{"compound": "GdGaTe2", "space_group": "No. 11", "method": "ML-r²SCAN+rVV10", "isotopically pure average lattice thermal conductivity at 300 K (r2SCAN, BTE) [W/m·K]": 1.1}